| Compound | Symmetry | Case | Method | Remark | Result |
|---|---|---|---|---|---|
| K2Ge2O5·10H2O | C2 | - | ML-r2SCAN+rVV10 | - | formation energy -1.3 eV/atom |
| Sr$_7$Si$_2$Ge$_{14}$BP$_{15}$ | P-1, triclinic | vacancy on the germanium sublattice | ML-DD-RSH-CAM | further charges may be stable | transition level ε(+1/0) measured from the VBM 0.3 eV |